{"compound": "Sr₃Ta₆Si₄O₂₆", "space_group": "P6̄2m", "system": "Al atom occupying a Si lattice site", "method": "ML-r2SCAN with HSE06 band edges", "remark": "further charges may be stable", "transition level above valence band (0/-1) [eV]": 1.3}
{"compound": "BaGa₂Ge₂O₈", "space_group": "P2₁/c", "system": "Sr atom occupying a Ba lattice site", "method": "ML-DFT-HSE06", "remark": "further charges may be stable", "transition level above valence band (0/-1) [eV]": 5.4}
{"compound": "Ba₂CaAl₂As₄", "space_group": "C2/m", "system": "Li atom occupying a Ba lattice site", "method": "ML-DFT-HSE06", "remark": "further charges may be stable", "transition level above valence band (0/-1) [eV]": 0.0}
{"compound": "BaAg₂MgV₂O₈", "space_group": "P3̄", "system": "O vacancy", "method": "ML-r2SCAN with HSE06 band edges", "remark": "further charges may be stable", "transition level above valence band (0/-1) [eV]": 3.5}
{"compound": "BeCN₂", "space_group": "I4̄2d", "system": "Ti atom occupying a Be lattice site", "method": "ML-r2SCAN with HSE06 band edges", "remark": "further charges may be stable", "transition level above valence band (0/-1) [eV]": 4.6}
{"compound": "magnesium germanium nitride (MgGeN₂)", "space_group": "Pna2₁", "system": "Cr atom occupying a Mg lattice site", "method": "ML-r2SCAN with HSE06 band edges", "remark": "further charges may be stable", "transition level above valence band (0/-1) [eV]": 4.0}
{"compound": "Al₇BN₈", "space_group": "Cm", "system": "Be atom occupying a B lattice site", "method": "ML-DFT-HSE06", "remark": "further charges may be stable", "transition level above valence band (0/-1) [eV]": 0.7}
{"compound": "walstromite (BaCa₂Si₃O₉)", "system": "Li atom occupying a Ca lattice site", "method": "ML-DFT-HSE06", "remark": "further charges may be stable", "transition level above valence band (0/-1) [eV]": 0.9}
{"compound": "RbDyS₂", "space_group": "R3̄m", "system": "Zr atom occupying a Dy lattice site", "method": "ML-r2SCAN+rVV10 with HSE06 band edges", "remark": "further charges may be stable; 4f levels left out", "transition level above valence band (0/-1) [eV]": 3.2}
{"compound": "FeInO₃", "space_group": "Ibca", "system": "native Fe interstitial", "method": "ML-r2SCAN with HSE06 band edges", "remark": "further charges may be stable", "transition level above valence band (0/-1) [eV]": 3.2}
{"compound": "rubidium ruthenate (Rb₂RuO₄)", "space_group": "P2₁/c", "system": "Mo atom occupying a Ru lattice site", "method": "ML-r2SCAN with HSE06 band edges", "remark": "further charges may be stable", "transition level above valence band (0/-1) [eV]": 2.7}
{"compound": "BiSiTe3", "space_group": "P-31m", "system": "N on Te's site", "method": "ML-DFT-HSE06", "remark": "further charges may be stable", "transition level above valence band (0/-1) [eV]": 0.0}
{"compound": "Na₁₄Cd₂O₉", "space_group": "P3̄", "system": "Na-on-Cd antisite defect", "method": "ML-DFT-HSE06", "remark": "further charges may be stable", "transition level above valence band (0/-1) [eV]": 1.0}
{"compound": "LiSr2C3H", "space_group": "P4/mbm", "system": "H vacancy", "method": "ML-DFT-HSE06", "remark": "further charges may be stable", "transition level above valence band (0/-1) [eV]": 1.5}
{"compound": "Cu₂ZnSiSe₂S₂", "space_group": "C2", "system": "Cu vacancy", "method": "ML-r2SCAN with HSE06 band edges", "remark": "further charges may be stable", "transition level above valence band (0/-1) [eV]": 0.1}
{"compound": "MgHf2O5", "space_group": "Cmcm", "system": "Sn on Hf's site", "method": "ML-DD-RSH-CAM", "remark": "further charges may be stable", "transition level above valence band (0/-1) [eV]": 6.5}